Estimated by a model fitted to DFT

ML-predicted HSE06 gives Al on the Si sublattice paired with one I atom in place of a host Si atom at nearest-neighbour distance in 4H-SiC a binding energy with the Fermi level at the conduction band's bottom of -0.12 eV.